Estimates for ideal, clean interfaces

[ML-estimated r²SCAN+rVV10] pyrite CuS2(100) on a full-Heusler Co2FeSi(100) substrate: ideal work of separation = 2.5 J/m^2
[ML-estimated r²SCAN+rVV10] tetragonal Mo2N(100) on a hexagonal YSi2(10-11) substrate: ideal work of separation = 2.28 J/m^2
[ML-estimated r²SCAN+rVV10] tetragonal Fe2B(101) on an orthorhombic PdGe(101) substrate: ideal work of separation = 3.09 J/m^2
[ML-estimated r²SCAN+rVV10] cubic Ir(110) on a cubic YB12(110) substrate: ideal work of separation = 4.63 J/m^2
[ML-estimated r²SCAN+rVV10] tetragonal Co2B(211) on a rhombohedral Y2C(10-14) substrate: ideal work of separation = 3.47 J/m^2
[ML-estimated r²SCAN+rVV10] cubic PbF2(110) on a cubic RbH(110) substrate: ideal work of separation = 0.88 J/m^2
[ML-estimated r²SCAN+rVV10] pyrite-type PdSb2(100) on a tetragonal Na2HgO2(001) substrate (remark: this method failed a lab check: work of separation): ideal work of separation = 0.4 J/m^2
[ML-estimated r²SCAN+rVV10] hexagonal Ti(0001) on an orthorhombic Cu2SnTe3(101) substrate: ideal work of separation = 2.61 J/m^2
[ML-estimated r²SCAN+rVV10] cubic MgAg(100) on a cubic BeSe(100) substrate (remark: this method failed a lab check: work of separation): ideal work of separation = 1.07 J/m^2
[ML-estimated r²SCAN+rVV10] orthorhombic Sb2S3(101) on a cubic KMgF3(100) substrate: ideal work of separation = 0.3 J/m^2
[ML-estimated r²SCAN+rVV10] face-centered cubic Rh(111) on a monoclinic Ca3V2O8(100) substrate (remark: this method failed a lab check: work of separation): ideal work of separation = 1.08 J/m^2
[ML-estimated r²SCAN+rVV10] Fm-3m Pb(100) on Fm-3m Au(100): ideal work of separation = 1.81 J/m^2
[ML-estimated r²SCAN+rVV10] fcc Cu(110) on a tetragonal LaOCl(001) substrate (remark: this method failed a lab check: work of separation): ideal work of separation = 0.52 J/m^2
[ML-estimated r²SCAN+rVV10] CoAl(110) on MoC(10−10) (tungsten carbide structure) (remark: this method has passed no lab check, and failed one on pairs that react): ideal work of separation = 4.42 J/m^2
[ML-estimated r²SCAN+rVV10] hexagonal Tb(0001) on a tetragonal NbPd3(112) substrate: ideal work of separation = 3.45 J/m^2
[ML-estimated r²SCAN+rVV10] tetragonal WB(001) on a cubic InAs(100) substrate (remark: this method failed a lab check: work of separation): ideal work of separation = 2.06 J/m^2